In place of calculations or measurements, all entries below give a machine-learned model's estimate of what the named method would yield. Some random noise has been added.

With exchange and correlation described by ML-estimated HSE06, the binding energy (positive if they attract) (between neutral defects) for the P_Ge–Pt_Ge pair in diamond-cubic germanium (Fd3̄m, no. 227) is 1.4 eV.
Result for a lanthanum–tungsten defect pair (La_Hf–W_i) in zircon-type hafnium silicate, ML-estimated HSE06 level, binding energy (positive if they attract) (between neutral defects): about 6.0 eV.
Turning to a defect pair in ML WSe2 with one As atom in place of a host W atom next to an adsorbed Na atom, the ML-estimated HSE06 defect-pair binding energy (all species neutral, positive for attraction) amounts to about 2.25 eV.
The ML-estimated HSE06 prediction for the binding energy (neutral defects, positive means attraction) of the chromium interstitial paired with nitrogen replacing selenium (Cr(i)–N(Se)) in zinc-blende ZnSe is about 2.9 eV.
The table lists the ML-estimated r²SCAN relaxed film-substrate work of separation for In(101) on Al-terminated LiAlO2(101) with H at 10.8 atoms per nm² where the two meet (remark: not checked against measurements) as about 0.0 J/m^2.
Turning to In on a host lattice site at the interface that SiGe(001) forms with V (bcc) (remark: an idealized interface), the ML-estimated r²SCAN segregation energy per dopant atom amounts to -1.2 eV.
The predicted complex binding energy for neutral pair from neutral constituents (positive means attraction) for F on As's site next to interstitial C in zinc-blende GaAs (F-43m), using ML-estimated HSE06, is 3.18 eV.
The ML-estimated r²SCAN result for the separation energy per unit area (after relaxation, impurity kept on the side that minimizes the energy) of the NiAl(110)/MoSi2(001) boundary decorated with 2/3 ML of Si (remark: not checked against measurements) is 1.6 J/m^2.
For the work of separation (relaxed, with the impurity staying on whichever surface gives the lower energy) of the NiAl(110)/TaB(111) boundary decorated with an amount of Cl equivalent to 1/4 ML (remark: this method has passed no lab check, and failed one on pairs that react), ML-estimated r²SCAN+rVV10 yields 0.9 J/m^2.
The entry for F at an interstitial site adjacent to Ge-site P in zincblende Si₀.₅Ge₀.₅ (F4̄3m, an ordered alloy) records the ML-estimated HSE06 E_b (neutral defects, positive if bound) as 2.0 eV.
